Crystal  Symmetry  Theory  Remark  Highest zone-center phonon [cm-1]
Hf(TeO₃)₂  P2₁  ML-r²SCAN  without LO-TO splitting  853
Na₂Zn₃F₈  C2/m  ML-r²SCAN  without LO-TO splitting  449
rubidium hexafluorogermanate  Fm-3m  ML-r²SCAN  without LO-TO splitting  610
Na₃Ca₂NpS₆  C2/m  ML-r²SCAN+rVV10  without LO-TO splitting  312
TiFeSb  P4₂/mmc  ML-r²SCAN+rVV10  without LO-TO splitting  274
Ca₂Zn₃Fe₂₀Cu₆O₄₁  P-3  ML-r²SCAN+U  without LO-TO splitting  689
LuGa₃O₆  Pna2₁  ML-r²SCAN+U  without LO-TO splitting  776
Pb2OF2  C2/c  ML-r²SCAN  without LO-TO splitting  464
MnCr₂InF₉  P4₂/mcm  ML-r²SCAN+U  without LO-TO splitting  580
LaOs₃  Cmcm  ML-r²SCAN  without LO-TO splitting  225
IGZO  R3m  ML-r²SCANh  without LO-TO splitting  663
MgCe(NO3)2Br  R-3m  ML-r²SCAN+U  without LO-TO splitting  1446
Pb₃SO₆  R3  ML-HSE  without LO-TO splitting  980
Ra₃Hf₄Cu₂Se₁₁S  Pnn2  ML-r²SCAN  without LO-TO splitting  304
Ce₂O(PO₄)₂  Cmce  ML-r²SCAN  without LO-TO splitting  1165
BeScAlTiO₆  P2₁/c  ML-r²SCAN  without LO-TO splitting  885